formula & symmetry & functional & mass density [g/cc] \\
\hline
orthorhombic BaLa2Te4 & Cmcm & ML-r²SCAN+rVV10 & 5.6 \\